Learned estimates of DFT results for materials that may not exist (not calculations):

Crystal	Space group	Method	Conduction-band effective mass [m0]
rubidium cyanate (RbOCN)	Pnma, #62	ML-r2SCAN+rVV10	0.59
LaVS4	P2_1/m, #11	ML-r2SCAN+rVV10	2.59
LiSrCeTe3	Cmcm	ML-r2SCAN+rVV10	1.83
Rb3HgS3O6F3	P1, #1	ML-r2SCAN	3.0
BaYAgO3	P21/m	ML-r2SCAN+U	0.87
MgZrZn2Cl10	Pmmn, #59	ML-r2SCAN+rVV10	6.0
Ba2SrSe3F18	C2, #5	ML-r2SCAN+rVV10	4.7
Ca6Te2As2S	Cmce, #64	ML-r2SCAN+rVV10	0.59
Sr4Ta6H2S9O9	P2_1/m, #11	ML-r2SCAN+U	1.20
LiMgIrH6	P-43m, #215	ML-r2SCAN	0.53
SrCo(PO4)2	C2/m, #12	ML-r2SCAN+U	5.2
C11H14N2O3	P1, #1	ML-r2SCAN+rVV10	6.4